bilayer Hg3AsSe4I / ML-r2SCAN+rVV10 (remark: this method failed a lab check) / work of separation: 0.314 J/m²
Ti6Ni5Ru (No. 12), (2 0 -1) face / ML-DFT-r2SCAN / work function: 3.90 eV